Calculated results with some random noise added

monoclinic hafnium(IV) oxide (P21/c, No. 14), Ti–Al defect pair (Ti_{Hf}–Al_{Hf}); approximate DFT-HSE06; binding energy E_b for (Al_{Hf}–Ti_{Hf}) (q = 0) formed from Al_{Hf} (q = 0) + Ti_{Hf} (q = 0) (energy cost of separating the pair): 0.4 eV